Surrogate-model predictions (not simulated directly):

ML-r2SCAN+D3 run on Ge0.08Si0.86Sb0.06 glass (remark: a learned potential made the glass) finished: form. energy = -0.41 eV/atom
ML-r²SCAN run on Al0.58Si0.18La0.12Sr0.12O1.53 glass (remark: a learned potential made the glass) finished: form. energy = -3.22 eV/atom
ML-r2SCAN+D3 run on Ge0.16Si0.06Sb0.18S0.6 glass (remark: a learned potential made the glass) finished: form. energy = -0.30 eV/atom
ML-r²SCAN run on silicon scandium yttrium oxynitride glass (Sc/(Si+Sc+Y) = 0.13, Y/(Si+Sc+Y) = 0.07, N/(N+O) = 0.12) (remark: a learned potential made the glass) finished: form. energy = -2.79 eV/atom
ML-r2SCAN+D3 run on Ge0.17Te0.16Se0.67 glass (remark: a learned potential made the glass) finished: form. energy = -0.05 eV/atom
ML-r2SCAN+D3 run on Si–S glass (10 at.% Si and 90 at.% S) (remark: a learned potential made the glass) finished: form. energy = -0.16 eV/atom
ML-r²SCAN run on niobium silicon yttrium oxynitride glass (Si/(Nb+Si+Y) = 0.42, Y/(Nb+Si+Y) = 0.12, N/(N+O) = 0.4) (remark: a learned potential made the glass) finished: form. energy = -2.12 eV/atom
ML-r²SCAN run on amorphous Ba76La24 oxide (remark: a learned potential made the glass) finished: form. energy = -2.64 eV/atom
ML-r²SCAN run on Al0.63Si0.37O1.685 glass (remark: a learned potential made the glass) finished: form. energy = -3.03 eV/atom
ML-r2SCAN+D3 run on Ga0.15Ge0.44Se0.34S0.07 glass (remark: a learned potential made the glass) finished: form. energy = -0.20 eV/atom
ML-r²SCAN run on amorphous As67Ti18Ta15 oxide (remark: a learned potential made the glass) finished: form. energy = -2.22 eV/atom
ML-r²SCAN run on Si0.85Sc0.15O1.93 glass (remark: a learned potential made the glass) finished: form. energy = -3.00 eV/atom
ML-r²SCAN run on amorphous Sr40As38Ta22 oxide (remark: a learned potential made the glass) finished: form. energy = -2.73 eV/atom
ML-r²SCAN run on Mg0.58Si0.42O1.42 glass (remark: a learned potential made the glass) finished: form. energy = -2.93 eV/atom
ML-r2SCAN+D3 run on Ge0.34As0.2Sb0.38Se0.08 glass (remark: a learned potential made the glass) finished: form. energy = 0.01 eV/atom
ML-r²SCAN run on silicon tantalum oxynitride glass (Ta/(Si+Ta) = 0.39, N/(N+O) = 0.29) (remark: a learned potential made the glass) finished: form. energy = -2.28 eV/atom
ML-r2SCAN+D3 run on Ge0.28Si0.08Te0.46Se0.18 glass (remark: a learned potential made the glass) finished: form. energy = -0.03 eV/atom
ML-r²SCAN run on Si0.55La0.42Ti0.03O1.79 glass (remark: a learned potential made the glass) finished: form. energy = -3.31 eV/atom
ML-r²SCAN run on aluminum silicon oxynitride glass (Si/(Al+Si) = 0.39, N/(N+O) = 0.2) (remark: a learned potential made the glass) finished: form. energy = -2.61 eV/atom
ML-r²SCAN run on Si-Ta-O glass (cation ratio Si:Ta = 96:4) (remark: a learned potential made the glass) finished: form. energy = -2.92 eV/atom
ML-r2SCAN+D3 run on Ge0.04Si0.13Sb0.23Se0.6 glass (remark: a learned potential made the glass) finished: form. energy = -0.26 eV/atom
ML-r²SCAN run on amorphous Si71Sr17Sc12 oxynitride with 27% N (remark: a learned potential made the glass) finished: form. energy = -2.54 eV/atom
ML-r²SCAN run on magnesium silicon oxynitride glass (Si/(Mg+Si) = 0.49, N/(N+O) = 0.37) (remark: a learned potential made the glass) finished: form. energy = -2.20 eV/atom
ML-r²SCAN run on Si0.64Ti0.22Sc0.14O1.93 glass (remark: a learned potential made the glass) finished: form. energy = -3.04 eV/atom